Surrogate-model predictions

According to surrogate HSE06, Hf_{Si}–H_{i} in sinoite (Si2N2O) (remark: shallow levels aren't counted) has a (1-/3-) CTL above the VBM of 6.61 eV.
According to surrogate HSE06, Be_{Si}–Fe_{Si} in β-Si3N4 (No. 176) (remark: shallow levels aren't counted) has a donor ionization energy (1+/0) of 5.6 eV.
According to ML-estimated HSE06, Cr_{C}–O_{i} in 4H-SiC (No. 186) has a pair binding energy (Fermi energy at the valence band edge, energy released on pairing) of 0.87 eV.
According to estimated HSE06, F_{O}–La_{Hf} in HfO2 (No. 29) has a pair binding energy (F_{O}[1+] + La_{Hf}[1+] → (F_{O}-La_{Hf})[2+], energy released on pairing) of 0.09 eV.
At the estimated HSE06 level, S_{O}–Se_{O} in α-quartz SiO2 (No. 154) shows a pair binding energy (neutral pair from neutral constituents, energy released on pairing) of 0.14 eV.
According to ML-estimated r²SCAN, migration of the vanadium interstitial in monoclinic ZrO2 (No. 14) (q=+5) has a migration barrier of 1.96 eV.
According to ML-predicted HSE06, Zn on Ti's site next to interstitial Cr in rutile TiO2 (P42/mnm) has a pair binding energy (Zn_{Ti}[1-] + Cr_{i}[3+] → (Zn_{Ti}-Cr_{i})[2+], energy released on pairing) of 0.82 eV.
At the estimated HSE06 level, Cl_{i}–F_{i} in Si shows a pair binding energy (Fermi energy at the conduction band edge, energy released on pairing) of 1.26 eV.
According to ML-estimated HSE06, Al_{Sn}–Ti_{Sn} in rutile SnO2 (No. 136) has a pair binding energy (Al_{Sn}[1-] + Ti_{Sn}[0] → (Al_{Sn}-Ti_{Sn})[1-], energy released on pairing) of 0.04 eV.
At the ML-predicted r²SCAN level, migration of the arsenic interstitial in zircon-type HfSiO4 (No. 141) (q=+1) shows a migration barrier of 0.61 eV.
At the surrogate HSE06 level, Ge_{Al}–Cr_{i} in AlN shows a pair binding energy (Ge_{Al}[0] + Cr_{i}[0] → (Ge_{Al}-Cr_{i})[0], energy released on pairing) of 1.37 eV.
At the ML-estimated r²SCAN level, Na migration by the interstitial mechanism in Y2O3 (Ia-3) (bixbyite, charge +1) shows a migration barrier of 1.42 eV.